# Neural-network predictions

- Ba2Ge2WAu7 (space group P-1): ML-r²SCAN absorptive part of the interband relative permittivity at 1 eV 29.1
- NdAu2Ge2 (space group No. 139): ML-r²SCAN absorptive part of the interband relative permittivity at 1 eV 29.4
- BaSrGa3 (space group Cmcm): ML-r²SCAN absorptive part of the interband relative permittivity at 1 eV 20.0
- Li2ScIn (space group No. 216): ML-r²SCAN absorptive part of the interband relative permittivity at 1 eV 35.6
- Sc4Ni3Al (space group No. 166): ML-r²SCAN absorptive part of the interband relative permittivity at 1 eV 18.5
- CaZrCu2 (space group P4/mmm): ML-r²SCAN absorptive part of the interband relative permittivity at 1 eV 26.0
- ScTi2Pt9 (space group No. 123): ML-r²SCAN absorptive part of the interband relative permittivity at 1 eV 28.3
- ordered Hf0.75Ti2.25Ta2 (space group No. 166): ML-r²SCAN absorptive part of the interband relative permittivity at 1 eV 49.4
- Nb2Ir2Cu (space group P4/mbm): ML-r²SCAN absorptive part of the interband relative permittivity at 1 eV 34.1
- Zn5Ga2Ni2 (space group No. 74): ML-r²SCAN absorptive part of the interband relative permittivity at 1 eV 41.8
- Ba5Ca3Ga13Sn4Au3 (space group No. 25): ML-r²SCAN absorptive part of the interband relative permittivity at 1 eV 26.6
- Ca2Sn2Al (space group No. 12): ML-r²SCAN absorptive part of the interband relative permittivity at 1 eV 20.0
- MgSc8Ga20Cu2Pd (space group No. 166): ML-r²SCAN absorptive part of the interband relative permittivity at 1 eV 41.7
- ZrMo (space group No. 65): ML-r²SCAN absorptive part of the interband relative permittivity at 1 eV 35.6
- CaTiGaGe (space group Amm2): ML-r²SCAN absorptive part of the interband relative permittivity at 1 eV 20.0
- Ir3InO (space group Ama2): ML-r²SCAN+rVV10 absorptive part of the interband relative permittivity at 1 eV 34.8
- Ca2CuIn6 (space group No. 164): ML-r²SCAN absorptive part of the interband relative permittivity at 1 eV 46.9
- La2Mg2In15 (space group No. 166): ML-r²SCAN absorptive part of the interband relative permittivity at 1 eV 74
- SiBiP (space group No. 156): ML-r²SCAN absorptive part of the interband relative permittivity at 1 eV 1.00
- ordered LaZn2Ga0.5In1.5 (space group No. 115): ML-r²SCAN absorptive part of the interband relative permittivity at 1 eV 26.2
- LaMg5Rh2 (space group Immm): ML-r²SCAN absorptive part of the interband relative permittivity at 1 eV 41.2
- CoPtAl (space group No. 129): ML-r²SCAN absorptive part of the interband relative permittivity at 1 eV 31.3
- MnAsS (space group No. 31): ML-r²SCAN absorptive part of the interband relative permittivity at 1 eV 18.4
- Ta2Nb5Pt (space group No. 139): ML-r²SCAN absorptive part of the interband relative permittivity at 1 eV 63
- MgYPd2Se2 (space group P-3m1): ML-r²SCAN absorptive part of the interband relative permittivity at 1 eV 5.21
- CrIn2Cu (space group No. 10): ML-r²SCAN absorptive part of the interband relative permittivity at 1 eV 37.8
- TaFeGe2 (space group No. 55): ML-r²SCAN absorptive part of the interband relative permittivity at 1 eV 35.7
- Li4ZnGa2 (space group No. 160): ML-r²SCAN absorptive part of the interband relative permittivity at 1 eV 16.1
- Ag2Ge3Al (space group No. 12): ML-r²SCAN absorptive part of the interband relative permittivity at 1 eV 26.8
- Mg6NiSn (space group No. 123): ML-r²SCAN absorptive part of the interband relative permittivity at 1 eV 40.7
- BaPt3Al4 (space group P4/mmm): ML-r²SCAN absorptive part of the interband relative permittivity at 1 eV 35.5
- Sc5CoAg2 (space group No. 55): ML-r²SCAN absorptive part of the interband relative permittivity at 1 eV 32.0